Values estimated by a neural network for materials that may not exist

Formula	Space group	Case	Method	Result
C$_{12}$H$_{11}$FN$_4$Se	P$\bar{1}$, #2	-	ML-r2SCAN+rVV10 shifted to the HSE06 gap	Abbe number 11.6
YZn$_2$MoO$_6$	P1, #1	at 300 K	ML-r²SCAN	lattice thermal conductivity 2.55 W/(m·K)